compound, space group, functional, interband ε2 (5 eV)
hexagonal GaInZn₂Zr₂, P6̄m2, ML-r²SCAN, 13
orthorhombic Ni₃Pd₅, Cmmm, ML-r²SCAN, 5.0
tetragonal Ni₃RhY₂, P4/mmm, ML-r²SCAN, 7.5
hexagonal Al₃Ge₂Mn₃Rh, P6̄2m, ML-r²SCAN, 11
orthorhombic Ag₃SnY₂, Cmcm, ML-r²SCAN, 6.9
MgNiAl3, R3, ML-r²SCAN, 5.8
tetragonal BeCaFeGe₂, I4̄m2, ML-r²SCAN, 9
monoclinic CoSbSe₄, P2/m, ML-r²SCAN+rVV10, 8.1
orthorhombic La₃P₂Pd₈, Cmmm, ML-r²SCAN, 7.8
V6LaAs, P-1, ML-r²SCAN, 9
tetragonal CuGe₃La, I4mm, ML-r²SCAN, 8.4
tetragonal RuSn₃Ti, I4mm, ML-r²SCAN, 12
orthorhombic Cu₁₂La₁₀Pt₈Rh, Cmmm, ML-r²SCAN, 7.7
tetragonal AsGaRh, P4/nmm, ML-r²SCAN, 10
Sr2Ir2Ga2B, C2/m, ML-r²SCAN, 5.5
orthorhombic Ga₄IrNiSc₂, Amm2, ML-r²SCAN, 10